At the ML-r²SCAN level, MoPd5Cu4 intermetallic (P4/mmm, No. 123) shows a ρ_0λ along the best axis of 9.2 ×10⁻¹⁶ Ω m². According to ML-r2SCAN+U, the sodium neptunium fluoride NaNp2F8 (P-1, No. 2) has a ρ_0λ along the best axis of 88 ×10⁻¹⁶ Ω m². At the ML-r²SCAN level, Au2Pd4Ga intermetallic (C2/m, No. 12) shows a ρ_0λ along the best axis of 11.5 ×10⁻¹⁶ Ω m². According to ML-r²SCAN, SnFe9Al3Ti3Y6 (R3, No. 146) has a ρ_0λ along the best axis of 28.8 ×10⁻¹⁶ Ω m². According to ML-r²SCAN, La2Fe3AlTc4 intermetallic (Pm, No. 6) has a ρ_0λ along the best axis of 18.8 ×10⁻¹⁶ Ω m². At the ML-r²SCAN level, Nb2VPt9 intermetallic (P4/mmm, No. 123) shows a ρ_0λ along the best axis of 27.4 ×10⁻¹⁶ Ω m². At the ML-r²SCAN level, Zr4FeZn3 intermetallic (P4/mmm, No. 123) shows a ρ_0λ along the best axis of 18.2 ×10⁻¹⁶ Ω m². At the ML-r²SCAN level, Ba2As4In2Al (I4/mmm, No. 139) shows a ρ_0λ along the best axis of 24.8 ×10⁻¹⁶ Ω m². At the ML-r²SCAN level, Ag8MoSn2 intermetallic (P-1, No. 2) shows a ρ_0λ along the best axis of 18.5 ×10⁻¹⁶ Ω m². According to ML-r²SCAN, the yttrium tin telluride Y5Sn2Te5 (I4/mmm, No. 139) has a ρ_0λ along the best axis of 24.6 ×10⁻¹⁶ Ω m². At the ML-r²SCAN level, HoScRe3Os intermetallic (R3m, No. 160) shows a ρ_0λ along the best axis of 11.8 ×10⁻¹⁶ Ω m². At the ML-r²SCAN level, ScIr2Fe2Ti2Mg (P-4m2, No. 115) shows a ρ_0λ along the best axis of 19.3 ×10⁻¹⁶ Ω m². According to ML-r²SCAN, Nb4In2Al intermetallic (R-3m, No. 166) has a ρ_0λ along the best axis of 14.1 ×10⁻¹⁶ Ω m². According to ML-r²SCAN, EuLa2 intermetallic (I4/mmm, No. 139) has a ρ_0λ along the best axis of 20.7 ×10⁻¹⁶ Ω m². At the ML-r²SCAN level, In3Ga2Cu15Si6Ag (P2, No. 3) shows a ρ_0λ along the best axis of 14.1 ×10⁻¹⁶ Ω m². At the ML-r²SCAN level, TbRh2Ge2 (I4/mmm) shows a ρ_0λ along the best axis of 10.7 ×10⁻¹⁶ Ω m². At the ML-r²SCAN level, the barium zirconium scandium arsenide Ba2Zr5Sc3As5 (P4/mmm, No. 123) shows a ρ_0λ along the best axis of 20.9 ×10⁻¹⁶ Ω m². At the ML-r²SCAN level, VRh2Pd4 intermetallic (C2/m, No. 12) shows a ρ_0λ along the best axis of 9.4 ×10⁻¹⁶ Ω m². According to ML-r²SCAN, Sr2Ga2Pt intermetallic (Immm, No. 71) has a ρ_0λ along the best axis of 12.6 ×10⁻¹⁶ Ω m². At the ML-r²SCAN level, the magnesium gallium nitride MgGaN (P4/nmm, No. 129) shows a ρ_0λ along the best axis of 13.9 ×10⁻¹⁶ Ω m². At the ML-r²SCAN level, Sr2Ir5Cu5 intermetallic (Pmmm, No. 47) shows a ρ_0λ along the best axis of 11.7 ×10⁻¹⁶ Ω m². At the ML-r²SCAN level, La8GaCu16Si12Sn3 (Cmcm) shows a ρ_0λ along the best axis of 18.1 ×10⁻¹⁶ Ω m². According to ML-r²SCAN, UPdSi3 (I4mm) has a ρ_0λ along the best axis of 20.7 ×10⁻¹⁶ Ω m². At the ML-r²SCAN level, Sr4Rh3 intermetallic (I4/mmm, No. 139) shows a ρ_0λ along the best axis of 17.5 ×10⁻¹⁶ Ω m².